Approximate values from a learned model:

ML-r²SCAN gives MoPt2Si3 on top of GaP(100) an interface energy of 0.9 J m⁻². ML-r2SCAN+rVV10 gives a-Si-Se-Al (16 at.% Se and 12 at.% Al, balance Si) (remark: a learned potential made the glass) a mass density ρm of 3.4 g/cm3. ML-r²SCAN gives Cu2ZnSnS4 (space group I-4) a directionally averaged lattice thermal conductivity κl at 300 K for a monoisotopic composition (Peierls–Boltzmann equation, r2SCAN) of 9 W/(m·K). ML-r2SCAN+rVV10 gives Cs4Ge(P2S6)2 (space group C2/c) an estimated energy gap of 2.5 eV. an ML model of a dielectric-dependent hybrid + SOC gives the BaSnO3/SrHfO3 heterojunction, strained to YLuO3 (001) (remark: this method failed a lab check) a band offset VBM(first layer) − VBM(second layer) of -0.2 eV. ML-r2SCAN with HSE06 band edges predicts that VNi2Ga on top of Si(110), with Ga segregation (remark: this method failed a lab check) has an n-type SBH of 0.5 eV. ML-r²SCAN predicts that the (110) surface of Pd2TiAl (space group Fm-3m) has an E_vac − EF of 4.3 eV. ML-HSE gives P on Si's site in Ba2MgSi2O7 (space group C2/c) (remark: further charges may be stable) a (0/+1) defect level above the top of the valence band of 5.3 eV. ML-r²SCAN gives amorphous Fe87Ta13 oxide (remark: a learned potential made the glass) a DC dielectric constant of 17. ML-r²SCAN gives a neutral N vacancy in SrRhSiN (space group P4/nmm) (N-rich) a defect formation enthalpy ΔHf of 2.6 eV. ML-r2SCAN+rVV10 with HSE06 band edges predicts that Zr(0001) on Na2O(110) (antifluorite structure) has an n-type SBH of 0.0 eV. ML-r²SCAN gives MoSr3N4 (space group Pmn2_1) (remark: without LO-TO splitting) a highest optical phonon frequency at Γ of 862 cm-1. ML-HSE06 on a learned potential's paths gives zirconium vacancy migration in Zr2CuO5 (space group I4/m) (ion charge: 2, path: the easiest) a diffusion barrier of 2.1 eV. ML-r²SCAN predicts that Y8Pd5La (space group I-4) has a bare plasma frequency ωpl of 1.6 eV. ML-r2SCAN+rVV10 with HSE06 band edges predicts that P-4m2 Ga2AsP(100) [zincblende (110)] on P-3m1 Ge2As2Te5(0001) has a band offset VBM(film) − VBM(substrate) of -0.2 eV. ML-HSE predicts that Li on Zn's site in Cd7ZnTe8 (space group F-43m) (remark: further charges may be stable) has a (-1/0) defect level above the top of the valence band of 0.1 eV. ML-GGA-PBEsol gives the (110) surface of CeLaSbO2 (space group I4mm) a surface formation energy of 0.9 J m⁻². ML-r2SCAN+rVV10 gives a-Se-Sc-As (36 at.% Sc and 11 at.% As, balance Se) (remark: a learned potential made the glass) a formation energy of -1.4 eV per atom. ML-r2SCAN+rVV10 with HSE06 band edges predicts that P-31m PbSb2O6(11-20) on P63/mmc BN(0001) has a band offset VBM(film) − VBM(substrate) of -0.8 eV. ML-r2SCAN+rVV10 predicts that UK2Te3 (space group C2/m) has an electron effective mass of 10 mₑ. ML-r2SCAN+rVV10 with HSE06 band edges gives PtSi(100) [Pnma] on top of BaSnO3(100) [Pm-3m] (remark: this method failed a lab check) an n-type SBH of -0.4 eV. ML-r²SCAN predicts that Pt3Mg2Mn (space group Pmmm) has an estimated energy gap of 0.0 eV. ML-r²SCAN predicts that amorphous zinc tantalum niobium silicon oxide (Ta/(Zn+Ta+Nb+Si) = 0.23, Nb/(Zn+Ta+Nb+Si) = 0.17, Si/(Zn+Ta+Nb+Si) = 0.1) (remark: a learned potential made the glass) has a DC dielectric constant of 15. ML-HSE06 + SOC gives the Ge/In0.125Ga0.875As0.875Sb0.125 heterojunction, strained to GaAs (001) (remark: this method failed a lab check) a band offset CBM(second layer) − CBM(first layer) of -0.1 eV.